Every entry in this file is a machine-learned estimate of what the listed functional would return, not a calculated or measured result. Some random noise has been added.

As for the nearest-neighbour configuration of interstitial Zn and Sb substituting for O in Al2O3 (C2/m), the binding energy (energy released when two neutral defects form a neutral pair) with ML-HSE06 comes out at 2.9 eV.
Turning to Sb(0001) bonded to TaN-ended ε-Fe2N-type Ta2N(-12-11) with N at a dose of 9.8e14 cm^-2 in between (remark: this method has passed no lab check, and failed one on pairs that react), the ML-r2SCAN+rVV10 separation energy per unit area (after relaxation, impurity kept on the side that minimizes the energy) amounts to 0.4 J/m2.
The ML-r2SCAN result for the interfacial segregation energy of the Al_i defect at the interface of V3Si (A15) on Ge(001) (remark: an idealized interface) is about -3.1 eV.
The ML-HSE06 functional places the defect-pair binding energy for zinc-blende ZnTe with the Mo interstitial sitting right next to the O_Te substitutional defect (remark: all defects neutral) at 1.4 eV.
The table lists the ML-r2SCAN relaxed work of separation (impurity left on the energetically preferred surface) for a film of NiAl(110) on Ni2Si(210) (Co2Si structure) with 8.1 atoms/nm² of Cl at the interface (remark: not checked against measurements) as 0.2 J/m².
The ML-HSE06 data give the interstitial trapping energy (energy before capture minus energy after, neutral charge states throughout) for a vacancy with one Al on neighbouring lattice sites in Ge after capturing the Cu interstitial as 3.01 eV.
We report the ML-r2SCAN dopant segregation energy (best interface site relative to the semiconductor interior, negative if the interface is preferred) for the Pd_i defect at the TiPdGe/Si(001) interface (remark: an idealized interface) as about -1.2 eV.
Q: What is the ML-HSE06 defect-defect binding energy for the first-neighbour pair formed by the P-on-Mg substitution and one Cl atom in place of a host O atom in MgO (remark: all defects neutral)? A: 0.7 eV.
Property: pairing energy (isolated neutral defects minus neutral pair, positive if bound); system: an extra Hf atom between lattice sites paired with substitutional Re at nearest-neighbour distance in germanium; ML-HSE06 value: 2.3 eV.
For Br substituting for O as a nearest neighbour of one Co atom in an interstitial position in rutile TiO2, we find the ML-HSE06 binding energy (cost of moving the two defects far apart, all species neutral) to be about -1.0 eV.
For the interstitial binding energy (relative to the existing neutral cluster and a distant neutral interstitial, positive if bound) for a vacancy whose nearest neighbours include three Bi in germanium after capturing interstitial Li, the ML-HSE06 value is 0.8 eV.
[ML-r2SCAN] The segregation energy per atom (most stable interface position minus a position inside the semiconductor) for a substitutional Zn atom placed at the TiSi2-on-SiGe(110) interface (remark: an idealized interface) is -0.9 eV.
If you need the pairwise binding energy for Pt occupying one Ge site and Sr occupying one Ge site side by side in germanium (remark: all defects neutral), ML-HSE06 gives about 1.40 eV.
Within ML-HSE06, the pair dissociation energy (energy needed to split the neutral pair into isolated neutral defects) for a defect pair in Al2O3 (C2/m) with substitutional P on the Al site next to an extra vanadium atom between lattice sites comes to 3.61 eV.
ML-r2SCAN+rVV10 | Ag(001) in contact with rock salt-type VC(001) across an interface containing 11.7 atoms of N per square nanometre (remark: this method has passed no lab check, and failed one on pairs that react) | relaxed work of adhesion | 0.3 J/m²
Note that the ML-r2SCAN relaxed work of separation (impurity left on the energetically preferred surface) for the In(101)-on-Mo-ended Mo2B(001) (CuAl2 structure) interface carrying 8.7 atoms of C per square nanometre (remark: not checked against measurements) is about 1.14 J/m2.
